Machine-learning estimates, not calculations

ML-predicted r²SCAN+rVV10 gives Fm-3m Pt(111) on P-3m1 CaO2H2(0001) (remark: this method failed a lab check: work of separation) a W_sep of 0.59 J/m2.